Values estimated by a neural network for real and hypothetical materials.

With ML-HSE06, we obtain for a substitutional palladium impurity at the calcium site in Ca2HfO4 in C2/m (remark: further charges may be stable) a (0/-) level relative to the valence band maximum of 3.48 eV.

Calculations on the (102) facet of InTaS2 in Pnma with ML-r²SCAN+rVV10 yield a surface formation energy of 0.53 J m⁻².

With ML-r2SCAN, we obtain for non-crystalline P0.75La0.18Hf0.07O2.29 (remark: a learned potential made the glass) a static relative permittivity of 7.42.

Calculations on ZrCuSnGeTe6 in P-3 with ML-r²SCAN+rVV10 yield a bulk modulus K of 27.3 GPa.

Calculations on indium phosphide with an a-Hf0.7Si0.3O2 overlayer with ML-r²SCAN with hybrid band edges, after melting in r²SCAN (remark: this method failed a lab check) yield a conduction band step from InP to Hf0.7Si0.3O2 of 3.11 eV.

Calculations on the calcium titanate (100) (orthorhombic perovskite structure)–Pt3Sn(111) interface with ML-r²SCAN+rVV10 with HSE06 band edges yield an electron barrier height of 0.54 eV.

Calculations on MgCu4As2 in P42/mnm with ML-r2SCAN yield a plasma energy of 3.30 eV.

With ML-DD-RSH-CAM, we obtain for a substitutional lithium impurity at the calcium site in calcia (CaO) in Fm-3m (remark: further charges may be stable) a (0/-) level relative to the valence band maximum of 1.68 eV.

With ML-r2SCAN, we obtain for TiZn3 on InAs(001) an interface energy of 0.48 J m⁻².

With ML-r²SCAN+rVV10, we obtain for the (001) facet of LaRh2Cr2 in I4/mmm a surface formation energy of 1.72 J m⁻².

Calculations on CsH4C2PO6 in P21 with ML-r2SCAN yield an ε_s of 5.01.

With ML-GW (G₀W₀@r²SCAN), we obtain for SbCuTe2 in R-3m an estimated energy gap of 0.28 eV.

Calculations on non-crystalline silicon boron aluminum oxynitride (Si0.52B0.26Al0.22O1.631N0.086) with ML-r²SCAN with HSE06's shift (remark: a learned potential made the glass; this method failed a lab check) yield an estimated band gap energy by the Tauc method of 6.71 eV.

With ML-HSE06, we obtain for gallium(III) chloride (GaCl3) in R-3 an estimated energy gap of 5.13 eV.

Calculations on gold dissolved at low concentration in β-titanium with ML-r2SCAN yield an enthalpy of dissolution of the solute from its elemental form of -1.26 eV.

Calculations on Cs9Na8ScAg14Br34 in C2 with ML-r²SCAN+rVV10 yield a m_h* of 1.54 m₀.